- ZrGa deposited on 6H-SiC(0001): ML-r2SCAN with HSE06 band edges (remark: this method failed a lab check) electron barrier 0.8 eV
- trigonal CaSiTe3 (space group No. 162), absolute temperature 300 K: ML-r2SCAN+rVV10 isotopically pure lattice thermal conductivity 2.2 W/(m K)
- orthorhombic SrCaZnSb2(010) surface (space group No. 36), from the bulk band edges: ML-r2SCAN+rVV10 ionization energy 2.6 eV
- In0.875Ga0.125As0.8125Sb0.1875/InAs on InAs(001): ML-HSE06 + spin-orbit coupling (remark: this method failed a lab check) hole barrier from the first layer into the second 0.2 eV